- triclinic AlRuO₅ (P1̄): ML-HSE predicted band gap 0.95 eV
- SiSn (Sn content 6.25%)/ZnS₀.₁₂₅Se₀.₅Te₀.₃₇₅ interface (substrate: Si(001)): ML-HSE06+SOC (remark: this method failed a lab check) valence band discontinuity ΔEv (positive if higher in the first layer) 0.16 eV